According to ML-r2SCAN+rVV10, amorphous tantalum lanthanum silicon oxide (Ta₀.₃₈La₀.₃₃Si₀.₂₉O₂.₀₂₅) (remark: a learned potential made the glass) has an average coordination number of the cations of 5.8.
According to ML-r2SCAN+rVV10, amorphous tellurium bismuth germanium zirconium oxide (Te₀.₄₉Bi₀.₄₃Ge₀.₀₅Zr₀.₀₃O₁.₇₈₅) (remark: a learned potential made the glass) has an average coordination number of the cations of 4.8.
At the ML-r2SCAN+rVV10 level, a-Ti-Hf-O (cation ratio Ti:Hf = 75:25) (remark: a learned potential made the glass) shows an average coordination number of the cations of 5.9.
At the ML-r2SCAN+rVV10 level, amorphous Hf94Mg6 oxynitride with 50% N (remark: a learned potential made the glass) shows an average coordination number of the cations of 5.8.
At the ML-r2SCAN+rVV10 level, a-InHfLaON (14.3 at.% In, 13.9 at.% Hf, 10.4 at.% La, 54.7 at.% O and 6.8 at.% N) (remark: a learned potential made the glass) shows an average coordination number of the cations of 5.9.
According to ML-r2SCAN+rVV10, amorphous silicon potassium sodium oxide (Si₀.₆₈K₀.₂₈Na₀.₀₄O₁.₅₂) (remark: a learned potential made the glass) has an average coordination number of the cations of 4.8.
According to ML-r2SCAN+rVV10, amorphous Si80Mg20 oxide (remark: a learned potential made the glass) has an average coordination number of the cations of 4.1.
At the ML-r2SCAN+rVV10 level, amorphous tin zinc gallium oxide (Sn₀.₆₅Zn₀.₁₈Ga₀.₁₇O₁.₇₃₅) (remark: a learned potential made the glass) shows an average coordination number of the cations of 5.4.
At the ML-r2SCAN+rVV10 level, amorphous tellurium niobium lead silicon oxide (Te₀.₃₆Nb₀.₂₉Pb₀.₂₉Si₀.₀₆O₁.₈₅₅) (remark: a learned potential made the glass) shows an average coordination number of the cations of 5.0.
According to ML-r2SCAN+rVV10, a-BAlON (24.5 at.% B, 19.3 at.% Al, 37.1 at.% O and 19.1 at.% N) (remark: a learned potential made the glass) has an average coordination number of the cations of 3.6.
At the ML-r2SCAN+rVV10 level, amorphous aluminum bismuth silicon oxide (Al₀.₅Bi₀.₃₁Si₀.₁₉O₁.₅₉₅) (remark: a learned potential made the glass) shows an average coordination number of the cations of 4.6.
According to ML-r2SCAN+rVV10, amorphous Si58B33Al9 oxide (remark: a learned potential made the glass) has an average coordination number of the cations of 3.7.
At the ML-r2SCAN+rVV10 level, a-P-Al-O (cation ratio P:Al = 80:20) (remark: a learned potential made the glass) shows an average coordination number of the cations of 4.1.
At the ML-r2SCAN+rVV10 level, amorphous Fe82Na10La8 oxide (remark: a learned potential made the glass) shows an average coordination number of the cations of 5.2.
According to ML-r2SCAN+rVV10, amorphous In43Sn30Si27 oxide (remark: a learned potential made the glass) has an average coordination number of the cations of 5.2.
At the ML-r2SCAN+rVV10 level, a-In-Al-B-O (cation ratio In:Al:B = 74:13:13) (remark: a learned potential made the glass) shows an average coordination number of the cations of 5.2.